compound  symmetry  method  result
Rh2PrSi2  I4/mmm, no. 139  ML-r²SCAN  electronic DOS g(EF) 0.476 per eV per atom
GdLiKF5  P21/c, no. 14  ML-r²SCAN  saturation magnetisation μ_0M_s 0.637 T